Machine-learning estimates, not calculations

Task: estimate the ML-predicted r2SCAN+rVV10 result for the Pb (111)/CaMg2Sb2 (0001) interface (remark: this method failed a lab check: work of separation).
Answer: work of interfacial separation 0.68 J m-2

Task: estimate the ML-predicted r2SCAN+rVV10 result for P63/mmc Tc(10-10) on Pm-3m TiTc(100).
Answer: work of interfacial separation 5.37 J m-2

Q: What does ML-predicted r2SCAN+rVV10 give for P-3m1 PtTe2(0001) on I4/mmm VNi3(001)?
A: The work of interfacial separation is 2.24 J m-2.

Q: What does ML-predicted r2SCAN+rVV10 give for the Mg (0001)/La4Ti3O12 (01-12) interface (remark: this method failed a lab check: work of separation)?
A: The work of interfacial separation is 1.12 J m-2.

Q: What does ML-predicted r2SCAN+rVV10 give for P63/mmc Zr(0001) on R-3m Sb2Te3(0001) (remark: this method failed a lab check: work of separation)?
A: The work of interfacial separation is 1.97 J m-2.

Q: What does ML-predicted r2SCAN+rVV10 give for the Hf2S (0001)/Ti2AlN (0001) interface?
A: The work of interfacial separation is 4.01 J m-2.

Q: What does ML-predicted r2SCAN+rVV10 give for the CuAl2 (101)/Ca3WO6 (10-1) interface (remark: this method failed a lab check: work of separation)?
A: The work of interfacial separation is 1.62 J m-2.

Task: estimate the ML-predicted r2SCAN+rVV10 result for Fm-3m KBr(100) on R-3m MgCN2(01-12).
Answer: work of interfacial separation 0.27 J m-2

Task: estimate the ML-predicted r2SCAN+rVV10 result for the Tm (10-10)/monoclinic MoO2 (10-1) interface.
Answer: work of interfacial separation 4.04 J m-2

Q: What does ML-predicted r2SCAN+rVV10 give for Pm-3m FeNi3(110) on F-43m LiAlGe(110) (remark: this method failed a lab check: work of separation)?
A: The work of interfacial separation is 3.32 J m-2.

Task: estimate the ML-predicted r2SCAN+rVV10 result for the NbGa3 (001)/Ta4AlC3 (0001) interface.
Answer: work of interfacial separation 4.49 J m-2

Q: What does ML-predicted r2SCAN+rVV10 give for the CuAlSe2 (110)/La2Zr2O7 (110) interface?
A: The work of interfacial separation is 0.91 J m-2.

Q: What does ML-predicted r2SCAN+rVV10 give for the Cr (100)/Ba3In2O6 (001) interface (remark: this method failed a lab check: work of separation)?
A: The work of interfacial separation is 1.29 J m-2.

Task: estimate the ML-predicted r2SCAN+rVV10 result for the TaN (10-10) [P-62m]/Bi2Al4O9 (010) interface (remark: this method failed a lab check: work of separation).
Answer: work of interfacial separation 2.11 J m-2

Q: What does ML-predicted r2SCAN+rVV10 give for the Li2Se (110)/SrCO3 (001) interface?
A: The work of interfacial separation is 0.68 J m-2.

Q: What does ML-predicted r2SCAN+rVV10 give for Fd-3m LaMg2(100) on Pm-3m ZrRh3(100)?
A: The work of interfacial separation is 3.76 J m-2.

Q: What does ML-predicted r2SCAN+rVV10 give for the Pa (110)/BiOI (001) interface (remark: this method failed a lab check: work of separation)?
A: The work of interfacial separation is 0.89 J m-2.

Q: What does ML-predicted r2SCAN+rVV10 give for the Ti2AlN (0001)/Th (110) interface?
A: The work of interfacial separation is 3 J m-2.

Q: What does ML-predicted r2SCAN+rVV10 give for the Nb2AlC (0001)/Rh (111) interface?
A: The work of interfacial separation is 6.08 J m-2.

Q: What does ML-predicted r2SCAN+rVV10 give for the Rh (111)/RbLuS2 (10-14) interface (remark: this method failed a lab check: work of separation)?
A: The work of interfacial separation is 1.35 J m-2.

Q: What does ML-predicted r2SCAN+rVV10 give for the CsICl2 (12-32)/Ca2GeO4 (100) interface?
A: The work of interfacial separation is 0.48 J m-2.

Task: estimate the ML-predicted r2SCAN+rVV10 result for the V3Sb (100)/Bi12GeO20 (100) interface (remark: this method failed a lab check: work of separation).
Answer: work of interfacial separation 2.65 J m-2

Q: What does ML-predicted r2SCAN+rVV10 give for the Ni3Se2 (10-11)/ThRh3 (100) interface?
A: The work of interfacial separation is 3.02 J m-2.

Task: estimate the ML-predicted r2SCAN+rVV10 result for the PrPt2 (110)/Bi2In4S9 (100) interface (remark: this method failed a lab check: work of separation).
Answer: work of interfacial separation 1.45 J m-2